NO<sub>21</sub> (001) in P-1
functional: ML-r²SCAN+rVV10
workfunction: 5.74 eV

Al<sub>2</sub>Ru<sub>13</sub> (22-1) in P-1
functional: ML-r2SCAN
workfunction: 4.92 eV

OsRuS<sub>2</sub>Te<sub>2</sub> (010) in Pc
functional: ML-r²SCAN+rVV10
workfunction: 4.77 eV

Ag<sub>2</sub>LaSb<sub>2</sub> (112) in P4/nmm
functional: ML-r²SCAN+rVV10
workfunction: 4.11 eV

MnS<sub>3</sub> (111) in Pm-3m
functional: ML-r2SCAN
workfunction: 5.39 eV

Fe3Co in P4/mmm, (112) surface
functional: ML-r2SCAN
workfunction: 4.42 eV

Al9P in P4/m, (121) surface
functional: ML-r2SCAN
workfunction: 4.11 eV

BiO<sub>6</sub>Ti<sub>3</sub> (001) in P-1
functional: ML-r²SCAN+rVV10
workfunction: 3.72 eV